Estimates for ideal, clean interfaces

According to ML-r²SCAN+rVV10, Ce(111) on top of CaWO$_{4}$(001) (remark: this method failed a lab check: a work of adhesion's change between two substrates) has an ideal work of separation (W$_{sep}$) of 1.3 J m-2.

At the ML-r²SCAN+rVV10 level, tetragonal Zr$_{2}$Ni(110) on top of cubic ScPdSb(100) (remark: this method failed a lab check: work of separation) shows a separation work of 2.4 J m-2.

According to ML-r²SCAN+rVV10, cubic CuI(100) on top of trigonal TiS$_{2}$(0001) has a separation work of 0.5 J m-2.

According to ML-r²SCAN+rVV10, rhombohedral NaInSe$_{2}$(10$\bar{1}$4) on top of cubic BeSe(100) has a separation work of 0.6 J m-2.

According to ML-r²SCAN+rVV10, P63/mmc NbSe2(0001) on Fm-3m PtIn2(110) has a separation work of 1 J m-2.

At the ML-r²SCAN+rVV10 level, tetragonal CoGa$_{3}$(111) on top of hexagonal Li$_{3}$As(0001) (remark: this method failed a lab check: work of separation) shows a separation work of 1 J m-2.

According to ML-r²SCAN+rVV10, Ag(111) on top of YTaO$_{4}$($\bar{1}$11) (remark: this method failed a lab check: a work of adhesion's change between two substrates) has an ideal work of separation (W$_{sep}$) of 0.6 J m-2.

At the ML-r²SCAN+rVV10 level, cubic Fe$_{3}$Si(110) on top of hexagonal Zr(0001) shows a separation work of 3.9 J m-2.